All values below are estimates from a machine-learned model of what the named method would give, not calculations or measurements. Some random noise has been added.

If you need the binding energy (energy released when two neutral defects form a neutral pair) for interstitial Zn with an interstitial N atom as its nearest neighbour in ZnTe (F-43m), ML-predicted HSE06 gives 2.7 eV.
Modelling Au occupying one Zn site and interstitial Cl on neighbouring sites in zinc-blende ZnTe (remark: all defects neutral) with ML-predicted HSE06, one finds that the binding energy is 0.9 eV.
Using ML-predicted HSE06, we find that the binding energy for Sb occupying one S site in the first coordination shell of one H atom in an interstitial position in bulk 2H-WS2 (remark: all defects neutral) is 1.2 eV.
Using ML-predicted HSE06, we find that the complex binding energy (sum of the two neutral formation energies minus that of the neutral pair) for the Au_i defect in the first coordination shell of Cr on the B sublattice in BN (F-43m) is about 2.55 eV.
Evaluating the pair stabilization energy (energy saved by combining two neutral defects into a neutral complex) for the nearest-neighbour pair of Mg substituting for Hf and the Au-on-Hf substitution in polar orthorhombic HfO2 with ML-predicted HSE06 gives 0.4 eV.
Within ML-predicted HSE06, the complex binding energy (sum of the two neutral formation energies minus that of the neutral pair) for substitutional H on the F site directly beside a single F vacancy in CaF2 comes to 2.4 eV.
